Neural-network predictions for possibly hypothetical materials (not simulated directly):

With ML-HSE06 with spin–orbit coupling, we obtain for Cd0.0625Mg0.9375Se0.6875Te0.3125/GaSb on GaSb(001) (remark: this method failed a lab check) a valence band lineup (first layer measured from the second layer) of -1.79 eV.
Calculations on the In$_{0.625}$Ga$_{0.375}$As/Al$_{0.625}$Ga$_{0.375}$As$_{0.125}$Sb$_{0.875}$ heterojunction on a (110) InP substrate with ML-HSE06 with spin–orbit coupling (remark: this method failed a lab check) yield a valence band lineup (first layer measured from the second layer) of -0.50 eV.
With ML-HSE06 with spin–orbit coupling, we obtain for the Cd$_{0.25}$Mg$_{0.75}$S/Al$_{0.625}$Ga$_{0.375}$As heterojunction on a (001) GaAs substrate (remark: this method failed a lab check) a valence band lineup (first layer measured from the second layer) of -1.98 eV.
With ML-HSE06 with spin–orbit coupling, we obtain for the Si$_{0.25}$Ge$_{0.75}$/GaAs$_{0.625}$Sb$_{0.375}$ heterojunction on a (001) Si$_{0.5}$Ge$_{0.5}$ substrate (remark: this method failed a lab check) a valence band lineup (first layer measured from the second layer) of -0.21 eV.
Calculations on the Si$_{0.25}$Ge$_{0.75}$/AlAs$_{0.75}$P$_{0.25}$ heterojunction on a (110) Ge substrate with ML-HSE06 with spin–orbit coupling (remark: this method failed a lab check) yield a valence band lineup (first layer measured from the second layer) of 1.15 eV.
Calculations on the ZnSe$_{0.8125}$Te$_{0.1875}$/Al$_{0.5}$Ga$_{0.5}$As$_{0.75}$P$_{0.25}$ heterojunction on a (001) GaP substrate with ML-HSE06 with spin–orbit coupling (remark: this method failed a lab check) yield a valence band lineup (first layer measured from the second layer) of -0.17 eV.
With ML-HSE06 with spin–orbit coupling, we obtain for the In$_{0.375}$Ga$_{0.625}$As$_{0.8125}$Sb$_{0.1875}$/InP heterojunction on a (001) InP substrate (remark: this method failed a lab check) a valence band lineup (first layer measured from the second layer) of 0.66 eV.
With ML-HSE06 with spin–orbit coupling, we obtain for Si/Si0.875Ge0.0625Sn0.0625 on Si0.75Ge0.25(110) (remark: this method failed a lab check) a valence band lineup (first layer measured from the second layer) of -0.23 eV.
With ML-HSE06 with spin–orbit coupling, we obtain for the GaAs$_{0.8125}$P$_{0.1875}$/Al$_{0.5}$Ga$_{0.5}$As$_{0.9375}$P$_{0.0625}$ heterojunction on a (110) In$_{0.25}$Ga$_{0.75}$As substrate (remark: this method failed a lab check) a valence band lineup (first layer measured from the second layer) of 0.25 eV.
Calculations on the In$_{0.6875}$Al$_{0.3125}$As/In$_{0.125}$Ga$_{0.875}$As$_{0.8125}$P$_{0.1875}$ heterojunction on a (001) AlAs$_{0.3125}$P$_{0.6875}$ substrate with ML-HSE06 with spin–orbit coupling (remark: this method failed a lab check) yield a valence band lineup (first layer measured from the second layer) of 0.14 eV.
With ML-HSE06 with spin–orbit coupling, we obtain for the In$_{0.6875}$Al$_{0.3125}$As$_{0.5}$P$_{0.5}$/AlAs$_{0.1875}$Sb$_{0.8125}$ heterojunction on a (110) InP substrate (remark: this method failed a lab check) a valence band lineup (first layer measured from the second layer) of -0.71 eV.
Calculations on the CdSe$_{0.5}$Te$_{0.5}$/In$_{0.5}$Ga$_{0.5}$Sb heterojunction on a (110) CdTe substrate with ML-HSE06 with spin–orbit coupling (remark: this method failed a lab check) yield a valence band lineup (first layer measured from the second layer) of -0.97 eV.
With ML-HSE06 with spin–orbit coupling, we obtain for In0.375Ga0.625As/Zn0.9375Mg0.0625S on GaAs(001) (remark: this method failed a lab check) a valence band lineup (first layer measured from the second layer) of 1.53 eV.
Calculations on the InAs$_{0.75}$P$_{0.25}$/In$_{0.0625}$Al$_{0.375}$Ga$_{0.5625}$As heterojunction on a (001) InP substrate with ML-HSE06 with spin–orbit coupling (remark: this method failed a lab check) yield a valence band lineup (first layer measured from the second layer) of 0.06 eV.
Calculations on the Cd$_{0.9375}$Mg$_{0.0625}$S/Zn$_{0.125}$Cd$_{0.25}$Mg$_{0.625}$Se heterojunction on a (001) GaAs substrate with ML-HSE06 with spin–orbit coupling (remark: this method failed a lab check) yield a valence band lineup (first layer measured from the second layer) of -0.25 eV.
With ML-HSE06 with spin–orbit coupling, we obtain for the Si$_{0.75}$Ge$_{0.25}$/Si$_{0.34375}$Ge$_{0.625}$Sn$_{0.03125}$ heterojunction on a (001) Si$_{0.5}$Ge$_{0.5}$ substrate (remark: this method failed a lab check) a valence band lineup (first layer measured from the second layer) of -0.39 eV.
With ML-HSE06 with spin–orbit coupling, we obtain for the In$_{0.5625}$Al$_{0.0625}$Ga$_{0.375}$As/In$_{0.125}$Al$_{0.0625}$Ga$_{0.8125}$As heterojunction on a (110) InP substrate (remark: this method failed a lab check) a valence band lineup (first layer measured from the second layer) of -0.09 eV.
With ML-HSE06 with spin–orbit coupling, we obtain for the In$_{0.75}$Ga$_{0.25}$P/Zn$_{0.375}$Cd$_{0.1875}$Mg$_{0.4375}$Se heterojunction on a (001) Zn$_{0.5}$Cd$_{0.5}$Se substrate (remark: this method failed a lab check) a valence band lineup (first layer measured from the second layer) of 0.83 eV.
Calculations on the GaAs$_{0.6875}$Sb$_{0.3125}$/In$_{0.125}$Al$_{0.875}$As heterojunction on a (001) In$_{0.375}$Al$_{0.625}$As substrate with ML-HSE06 with spin–orbit coupling (remark: this method failed a lab check) yield a valence band lineup (first layer measured from the second layer) of 0.74 eV.
With ML-HSE06 with spin–orbit coupling, we obtain for the GaAs$_{0.75}$P$_{0.25}$/ZnSe$_{0.9375}$Te$_{0.0625}$ heterojunction on a (001) Ge substrate (remark: this method failed a lab check) a valence band lineup (first layer measured from the second layer) of 0.70 eV.
With ML-HSE06 with spin–orbit coupling, we obtain for the AlAs/Si$_{0.09375}$Ge$_{0.90625}$ heterojunction on a (001) Ge substrate (remark: this method failed a lab check) a valence band lineup (first layer measured from the second layer) of -1.16 eV.
Calculations on the GaAs$_{0.125}$P$_{0.875}$/In$_{0.625}$Al$_{0.375}$As heterojunction on a (001) AlP$_{0.8125}$Sb$_{0.1875}$ substrate with ML-HSE06 with spin–orbit coupling (remark: this method failed a lab check) yield a valence band lineup (first layer measured from the second layer) of -0.36 eV.
With ML-HSE06 with spin–orbit coupling, we obtain for the In$_{0.8125}$Al$_{0.1875}$As$_{0.8125}$P$_{0.1875}$/Al$_{0.625}$Ga$_{0.375}$As heterojunction on a (110) GaAs substrate (remark: this method failed a lab check) a valence band lineup (first layer measured from the second layer) of 0.49 eV.
Calculations on the Al$_{0.3125}$Ga$_{0.6875}$As/In$_{0.875}$Ga$_{0.125}$As$_{0.8125}$Sb$_{0.1875}$ heterojunction on a (001) GaAs$_{0.375}$Sb$_{0.625}$ substrate with ML-HSE06 with spin–orbit coupling (remark: this method failed a lab check) yield a valence band lineup (first layer measured from the second layer) of -0.27 eV.
Calculations on the In$_{0.5625}$Al$_{0.3125}$Ga$_{0.125}$As/MgSe$_{0.5}$Te$_{0.5}$ heterojunction on a (110) GaSb substrate with ML-HSE06 with spin–orbit coupling (remark: this method failed a lab check) yield a valence band lineup (first layer measured from the second layer) of 1.04 eV.
With ML-HSE06 with spin–orbit coupling, we obtain for the GaAs/Al$_{0.75}$Ga$_{0.25}$As$_{0.625}$Sb$_{0.375}$ heterojunction on a (110) GaAs substrate (remark: this method failed a lab check) a valence band lineup (first layer measured from the second layer) of -0.25 eV.
With ML-HSE06 with spin–orbit coupling, we obtain for the Al$_{0.375}$Ga$_{0.625}$As/Al$_{0.625}$Ga$_{0.375}$As$_{0.8125}$P$_{0.1875}$ heterojunction on a (001) GaAs substrate (remark: this method failed a lab check) a valence band lineup (first layer measured from the second layer) of 0.22 eV.
With ML-HSE06 with spin–orbit coupling, we obtain for GaAs/Si0.9375Sn0.0625 on Si0.5Ge0.5(001) (remark: this method failed a lab check) a valence band lineup (first layer measured from the second layer) of 0.18 eV.
Calculations on the In$_{0.25}$Ga$_{0.75}$Sb/InAs heterojunction on a (001) InP substrate with ML-HSE06 with spin–orbit coupling (remark: this method failed a lab check) yield a valence band lineup (first layer measured from the second layer) of 0.82 eV.
With ML-HSE06 with spin–orbit coupling, we obtain for In0.5625Al0.4375As/GaP0.125Sb0.875 on GaSb(001) (remark: this method failed a lab check) a valence band lineup (first layer measured from the second layer) of -0.64 eV.
With ML-HSE06 with spin–orbit coupling, we obtain for the In$_{0.75}$Ga$_{0.25}$As$_{0.8125}$P$_{0.1875}$/AlAs$_{0.375}$Sb$_{0.625}$ heterojunction on a (110) InAs substrate (remark: this method failed a lab check) a valence band lineup (first layer measured from the second layer) of -0.06 eV.
With ML-HSE06 with spin–orbit coupling, we obtain for the Si$_{0.625}$Ge$_{0.34375}$Sn$_{0.03125}$/Si$_{0.625}$Ge$_{0.375}$ heterojunction on a (001) Si$_{0.375}$Ge$_{0.625}$ substrate (remark: this method failed a lab check) a valence band lineup (first layer measured from the second layer) of 0.01 eV.